{"compound": "Cs3BAs2", "space_group": "C2/c", "system": "B vacancy", "method": "ML-HSE06 hybrid DFT", "remark": "further charges may be stable", "transition level above valence band (0/-1) [eV]": 1.39}
{"compound": "BaP10", "space_group": "Cmc2_1", "system": "substitutional C impurity at the P site (C_P)", "method": "ML-HSE06 hybrid DFT", "remark": "further charges may be stable", "transition level above valence band (0/-1) [eV]": 0.72}